Pnma PtSi(011) on Pnma ZrGe(001), fit 2 / ML-r2SCAN+rVV10 (remark: this method failed a lab check) / work per unit area to separate the interface into two free surfaces 2.33 J/m²
Na(100) on top of Li₂O(111) / ML-r2SCAN+rVV10 (remark: this method failed a lab check) / work per unit area to separate the interface into two free surfaces 0.16 J/m²
K₃OI(100) on top of AlN(101̄0) / ML-r2SCAN+rVV10 (remark: this method failed a lab check) / work per unit area to separate the interface into two free surfaces 1.65 J/m²
Rb₂ZnCl₄(001) on top of Cu₂GeSe₃(010) / ML-r2SCAN+rVV10 (remark: this method failed a lab check) / work per unit area to separate the interface into two free surfaces 0.24 J/m²
MgO(100) on top of Bi₄Te₃(011̄5) / ML-r2SCAN+rVV10 (remark: this method failed a lab check) / work per unit area to separate the interface into two free surfaces 0.35 J/m²
PbSb₂O₆(101̄1) on top of CuGaSe₂(110) / ML-r2SCAN+rVV10 (remark: this method failed a lab check) / work per unit area to separate the interface into two free surfaces 0.76 J/m²
FePd(001) on top of Cu₂HgGeS₄(001) / ML-r2SCAN+rVV10 (remark: this method failed a lab check) / work per unit area to separate the interface into two free surfaces 2.33 J/m²
FeBO₃(0001) on top of InP(111)B / ML-r2SCAN+rVV10 (remark: this method failed a lab check) / work per unit area to separate the interface into two free surfaces 1.01 J/m²
P-62m Pd2Si(11-21) on Cmcm Fe3Al2Si4(010) / ML-r2SCAN+rVV10 (remark: this method failed a lab check) / work per unit area to separate the interface into two free surfaces 3.17 J/m²
body-centered cubic W(110) on top of cubic CdS(100) / ML-r2SCAN+rVV10 (remark: this method failed a lab check) / work per unit area to separate the interface into two free surfaces 2.80 J/m²
Co₂MnSi(110) on top of TaN(112̄0) [P6̄2m] / ML-r2SCAN+rVV10 (remark: this method failed a lab check) / work per unit area to separate the interface into two free surfaces 2.80 J/m²
Rh(110) on top of YTaO₄(001) / ML-r2SCAN+rVV10 (remark: this method failed a lab check) / work per unit area to separate the interface into two free surfaces 1.61 J/m²